- EuFCl (No. 129), 300 K: ML-r2SCAN isotope-pure lattice thermal conductivity (LTC) 2.78 W m-1 K-1
- Fe₅Li₃O₈ (No. 8), 300 K: ML-r2SCAN isotope-pure lattice thermal conductivity (LTC) 5.4 W m-1 K-1
- Al₂BaSe₄ (No. 66), 300 K: ML-r²SCAN+rVV10 isotope-pure lattice thermal conductivity (LTC) 3.01 W m-1 K-1
- K₂GeO₆H₆ (No. 148), 300 K: ML-r2SCAN isotope-pure lattice thermal conductivity (LTC) 2.71 W m-1 K-1
- SnTaCsS₅ (No. 2): ML-r2SCAN Tr(κL)/3 of the isotopically pure material at room temperature (BTE, r2SCAN functional) 1.11 W m-1 K-1
- Y₂Ge₂O₇ (No. 1), 300 K: ML-r2SCAN isotope-pure lattice thermal conductivity (LTC) 3.19 W m-1 K-1
- In₂Sr₂S₃ (No. 199): ML-r2SCAN Tr(κL)/3 of the isotopically pure material at room temperature (BTE, r2SCAN functional) 0.94 W m-1 K-1
- CuTlPO₄ (No. 15), 300 K: ML-r2SCAN isotope-pure lattice thermal conductivity (LTC) 1.04 W m-1 K-1
- Bi₂Al₂S₂O₁₁ (No. 2), temperature: 300: ML-r2SCAN Tr(κL)/3 of the isotopically pure material at room temperature (BTE, r2SCAN functional) 2.34 W m-1 K-1
- AlMgCsP₂ (No. 156), temperature: 300: ML-r2SCAN Tr(κL)/3 of the isotopically pure material at room temperature (BTE, r2SCAN functional) 4.6 W m-1 K-1
- Ca₁₂CsSbTe₉S₉ (No. 47), 300 K: ML-r²SCAN+rVV10 isotope-pure lattice thermal conductivity (LTC) 1.79 W m-1 K-1
- Al2AsP (I-42d), temperature: 300: ML-r2SCAN Tr(κL)/3 of the isotopically pure material at room temperature (BTE, r2SCAN functional) 54 W m-1 K-1
- Cu₂Si₂O₅ (No. 194), 300 K: ML-r²SCAN+U isotope-pure lattice thermal conductivity (LTC) 8.9 W m-1 K-1
- ordered Sn₀.₁₂₅Ge₀.₅Si₀.₃₇₅ (No. 121), temperature: 300: ML-r2SCAN Tr(κL)/3 of the isotopically pure material at room temperature (BTE, r2SCAN functional) 47 W m-1 K-1
- Mn₂As₂O₇ (No. 14): ML-r2SCAN Tr(κL)/3 of the isotopically pure material at room temperature (BTE, r2SCAN functional) 1.93 W m-1 K-1
- La2Y2Ti3O12 (C2/c), at 300 K: ML-r2SCAN isotope-pure lattice thermal conductivity (LTC) 2.43 W m-1 K-1